Machine-learning estimates (not first-principles results).

When indium antimonide (110) grown on Ba3P4(010) is calculated with ML-r2SCAN+rVV10 with HSE06 band edges, the valence offset (film less substrate) is 0.24 eV.
We ran ML-r2SCAN+rVV10 with HSE06 band edges on P21/c NdPO4(010) on Fm-3m BaO(100) (remark: 4f levels left out) and found that its valence offset (film less substrate) is -2.64 eV.
When barium zincate (10-10) grown on gallium arsenide (100), coincidence cell 2 is calculated with ML-r2SCAN+rVV10 with HSE06 band edges, the valence offset (film less substrate) is -2.31 eV.
We ran ML-r2SCAN+rVV10 with HSE06 band edges on aluminum fluoride (11-20) grown on molybdenum diselenide (0001) and found that its valence offset (film less substrate) is -7.25 eV.
When F-43m YPtSb(110) on P-4m2 AlGaAs2(100) [zincblende (110)] is calculated with ML-r2SCAN+rVV10 with HSE06 band edges, the valence offset (film less substrate) is 1.04 eV.
When Ba3As2O8(01-12) grown on Bi2TeO5(100) is calculated with ML-r2SCAN+rVV10 with HSE06 band edges, the valence offset (film less substrate) is -1.22 eV.
We ran ML-r2SCAN+rVV10 with HSE06 band edges on platinum dioxide (010) grown on bismuth oxyselenide (101) and found that its valence offset (film less substrate) is -0.74 eV.
We ran ML-r2SCAN+rVV10 with HSE06 band edges on V2MoO8(010) grown on SrNiF6(11-20) and found that its valence offset (film less substrate) is 2.24 eV.
We ran ML-r2SCAN+rVV10 with HSE06 band edges on cubic carbon(100) grown on aluminum nitride (10-10) and found that its valence offset (film less substrate) is 2.03 eV.
When AgScO2(0001) grown on tetragonal hafnium oxide (001), coincidence cell 2 is calculated with ML-r2SCAN+rVV10 with HSE06 band edges, the valence offset (film less substrate) is 4.40 eV.
We ran ML-r2SCAN+rVV10 with HSE06 band edges on Pnna GeAsSe(001) on R-3m RbNdS2(0001) (remark: 4f levels left out) and found that its valence offset (film less substrate) is -1.49 eV.
We ran ML-r2SCAN+rVV10 with HSE06 band edges on F-43m VFeSb(110) on Fm-3m PbSe(111) and found that its valence offset (film less substrate) is 0.04 eV.
We ran ML-r2SCAN+rVV10 with HSE06 band edges on ditellurium pentoxide (100) grown on magnesium germanium arsenide (100) and found that its valence offset (film less substrate) is -2.24 eV.
We ran ML-r2SCAN+rVV10 with HSE06 band edges on tetragonal germanium dioxide (101) grown on hexagonal molybdenum ditelluride (0001) and found that its valence offset (film less substrate) is -3.13 eV.
We ran ML-r2SCAN+rVV10 with HSE06 band edges on Sm2O2Se(01-11) grown on lutetium nitride (100) (remark: 4f levels left out) and found that its valence offset (film less substrate) is -1.00 eV.
We ran ML-r2SCAN+rVV10 with HSE06 band edges on aluminum carbide (0001) grown on selenium(10-10) and found that its valence offset (film less substrate) is 0.41 eV.
When Fm-3m NaCl(100) on P-4m2 AlGaAs2(100) [zincblende (110)], fit 2 is calculated with ML-r2SCAN+rVV10 with HSE06 band edges, the valence offset (film less substrate) is -3.81 eV.
We ran ML-r2SCAN+rVV10 with HSE06 band edges on P-43m Cu3NbS4(100) on R-3m NaHF2(11-20), fit 2 and found that its valence offset (film less substrate) is 4.57 eV.
When magnesium dititanate (001) grown on Ba2ZrO4(001) is calculated with ML-r2SCAN+rVV10 with HSE06 band edges, the valence offset (film less substrate) is -0.62 eV.
When calcium bromide (100) grown on beryllium oxide (0001)A is calculated with ML-r2SCAN+rVV10 with HSE06 band edges, the valence offset (film less substrate) is 2.07 eV.
When Fm-3m Li2O(111) on R3m InGaZnO4(11-20) is calculated with ML-r2SCAN+rVV10 with HSE06 band edges, the valence offset (film less substrate) is 0.35 eV.
We ran ML-r2SCAN+rVV10 with HSE06 band edges on calcium orthostannate (010) grown on lanthanum hafnate (110) and found that its valence offset (film less substrate) is 0.01 eV.
When tetragonal hafnium oxide (101) grown on barium orthotitanate (010) is calculated with ML-r2SCAN+rVV10 with HSE06 band edges, the valence offset (film less substrate) is -0.98 eV.
We ran ML-r2SCAN+rVV10 with HSE06 band edges on silicon(110) grown on monoclinic bismuth vanadate (010) and found that its valence offset (film less substrate) is 2.26 eV.